Estimates from a network trained on simulations for materials that may not exist (not simulated directly):

Compound  Theory  Specific interfacial energy [J/m²]
Ni in contact with CdS(0001)  ML-r²SCAN  0.91
ZrGa in contact with BeTe(110)  ML-r²SCAN  0.29
Ti3Au in contact with β-Ga2O3(-201)  ML-r²SCAN  -3.69
TiPdGe on 4H-SiC(000-1)  ML-r²SCAN  1.22
RuGa in contact with c-BN(001)  ML-r²SCAN  4.45
FeB4 in contact with Si(111), with Sc segregated at the interface  ML-r²SCAN  0.51
TaPt2 in contact with BP(110)  ML-r²SCAN  1.86
Co2Si in contact with AlGaAs2(001)  ML-r²SCAN  1.67
Pt2Ge in contact with ZnSe(001)  ML-r²SCAN  0.95
LaGa2 in contact with BP(001)  ML-r²SCAN  0.60
TiGe2 in contact with AlGaAs2(110)  ML-r²SCAN  1.02
CrSi in contact with Si(001), with Ag segregated at the interface  ML-r²SCAN  1.58